# A fitted model's guesses for real and hypothetical materials (not first-principles results)

ML-r2SCAN+rVV10 with HSE06 band edges predicts that the YF3(001) (β-YF3 type)–Nb(110) interface has a Schottky barrier Φn of 3.41 eV.
ML-r2SCAN+rVV10 with HSE06 band edges predicts that I-42d CuAlS2(110) on P41212 TeO2(100), fit 2 has a band offset VBM(CuAlS2) − VBM(TeO2) of 1.54 eV.